monolayer GaTe on Mg(0001) by ML-r2SCAN+rVV10 → unrelaxed W$_{sep}$ 0.2 J m⁻²
EuAlH5 (P212121), (011) surface, from the bulk band edges by ML-DFT-r2SCAN → ionization energy 3.1 eV
amorphous Ge40Sb22Se38 by ML-r2SCAN with HSE06's shift (remark: a learned potential made the glass; this method failed a lab check) → predicted Tauc-plot optical bandgap 0.5 eV
SrGa$_{2}$O$_{4}$ (strontium gallate) (I$\bar{4}$2d) by ML-DFT-r2SCAN → clamped-ion dielectric permittivity ε(∞) 3.2
Sc-Ru-Ir compound Sc$_{4}$RuIr$_{3}$ (I4/mmm) by ML-r2SCAN, quasi-harmonic to first order → mean linear thermal expansion coefficient at 300 K from r2SCAN 8 ppm/°C
interface of Sr$_{x}$Ca$_{1-x}$SnO$_{3}$ (x = 0.5) with PbTiO$_{3}$ (substrate: KTaO$_{3}$(001)) by an ML model of a dielectric-dependent hybrid with spin–orbit coupling (remark: this method failed a lab check) → conduction band offset ΔE$_{c}$ (positive if lower in the first layer) -0.5 eV
Sb (R-3m), dilute Si solute by ML-r2SCAN+rVV10 → impurity solution energy relative to its pure element 0.7 eV
Cu-Rh-Al compound Cu$_{3}$RhAl$_{4}$ (I4/mmm), (100) face by ML-DFT-r2SCAN → surface energy 1.3 J m⁻²